Estimated by a model fitted to DFT

With ML-estimated HSE, we obtain for a substitutional Al impurity at the Hf site next to a vacancy on the Hf sublattice (Al_{Hf}–V_{Hf}) in monoclinic hafnium dioxide (P2_1/c) (remark: shallow levels aren't counted) a (0/−1) defect level above the top of the valence band of 1.23 eV.